the (10-10) Al2 S3 surface in P31c, #159 was studied in ML-r2SCAN+rVV10, where its ionization energy equals 6.53 eV.
Within ML-r2SCAN, the (010) ordered YTaSn0.4Ge0.6O6 surface in P-1, #2 is found to have an ionization energy of 6.98 eV.
Within ML-r2SCAN+rVV10, the (010) surface of Sn3Ge4SeS7 in Ima2 is found to have an ionization energy of 4.95 eV.
the (102) Cd1 O8 Pb1 Tc1 W1 surface in P21, #4 was studied in ML-r2SCAN, where its ionization energy equals 5.83 eV.